Surrogate-model predictions

Formula	Theory	Remark	Ideal work of separation [J m-2]
P-3m1 Ag2F(01-11) on top of Ima2 Ba2In2O5(100)	ML-predicted r2SCAN+rVV10	this method failed a lab check: work of separation	1.41
Pm-3m YAg(110) on top of P63/mmc Ti2InN(0001)	ML-predicted r2SCAN+rVV10	-	2.88
Fm-3m Co2FeAl(110) on top of Pnma NdRhO3(001)	ML-predicted r2SCAN+rVV10	this method failed a lab check: work of separation	3.07
Fm-3m Co2MnSi(211) on top of Fm-3m Ir(111)	ML-predicted r2SCAN+rVV10	-	4.83